Crystal	Symmetry	System	Theory	Phonon frequency below which 50% of the heat is carried [cm-1]
ScSnSbS₅	P2₁/m	at 300 K	ML-r2SCAN+rVV10	38